Properties predicted by machine learning for possibly hypothetical materials (not simulated directly)

Calculations on K2Cd(SeCN)4·2H2O (space group C2/c) with ML-r²SCAN+rVV10 yield a predicted band-gap energy of 3.45 eV.
Calculations on Ba vacancy diffusion in Ba2AlNbO6 (barium aluminum niobate) (space group Fm-3m) (ion charge: 2, path: the easiest) with ML-r²SCAN on a learned potential's paths yield a migration energy ΔE_m of 4.68 eV.
With ML-r²SCAN+rVV10, we obtain for the Li2Tl2SnS4(010) surface (space group Ibam) an ionization potential (IP) of 5.49 eV.
With ML-r²SCAN+rVV10 with HSE06 band edges, we obtain for Cmmm Ta5B6(111) on top of Fm-3m Li2Se(111), lattice match 2 (remark: this method failed a lab check) an n-type Schottky barrier of 1.50 eV.
Calculations on ScB6TeAs2P5 (space group C2/c) with ML-r²SCAN+rVV10 (remark: without LO-TO splitting) yield a highest-frequency Γ mode without LO–TO splitting of 825 cm⁻¹.
Calculations on Sc5Cr4SiSe6O4 (space group Pmm2) with ML-r²SCAN yield a ρ(300 K) of 94 μΩ·cm.
Calculations on a pair of Ni_Fe and Fe_Ni antisite defects in Fe5NiIr4 (space group P4/mmm) (charge: 0) with ML-r²SCAN yield a total energy change on exchanging the positions of two nearby atoms of -0.01 eV.
Calculations on C8H16N2S4 (space group P21/c) with ML-HSE yield a predicted band-gap energy of 4.32 eV.
Calculations on the Sc5Si4(401) surface (space group Cmce) with ML-r²SCAN yield a WF of 3.72 eV.
With ML-HSE06 + SOC, we obtain for ZnO/Mg0.0625Cd0.1875Zn0.75O grown on MgO(0001) (remark: this method failed a lab check) an E_v(ZnO) - E_v(Mg0.0625Cd0.1875Zn0.75O) of -0.03 eV.
With ML-r²SCAN, we obtain for BaSi2AlSn (space group I4mm) a bulk elastic modulus of 56 GPa.
With ML-r²SCAN, we obtain for CrAu (space group P-3m1) a bulk elastic modulus of 128 GPa.